ML estimates for known or invented materials

[ML-r²SCAN] BaSrPd10 (space group Pmmm): absorption cross section per particle volume (C_abs/V) for a small sphere immersed in water, 700 to 1350 nm = 5.00 μm²/μm³
[ML-r2SCAN+U] rhombohedral Co2(PO4)3 (space group R-3): v_F,rms = 0.95 ×10⁵ m/s
[ML-r²SCAN] trigonal Bi7GeRu16O48 (space group P-31m): spin polarisation of the current = 7 %
[ML-r²SCAN] rhombohedral intermetallic CaYTi4Pt2 (space group R3m): real part of the dielectric function at 633 nm = -1.6
[ML-r²SCAN] tetragonal intermetallic Ta10Ti5V3Rh12 (space group P4/mmm): CIE 1976 lightness = 79.5
[ML-r2SCAN+SOC] Ru2Ta4O11 (space group C2/c): conduction-band spin-splitting constant α = 0.0000 eV Å
[ML-r2SCAN+rVV10] orthorhombic Rb2SnSb2 (rubidium tin antimonide) (space group Ibam): electron effective mass m_e* along the c direction = 0.70 m_0
[ML-r2SCAN+U shifted to the HSE06 gap] monoclinic NiSbBO5 (space group C2/c): absorption threshold for vertical transitions at α = 10 μm⁻¹ = 5.15 eV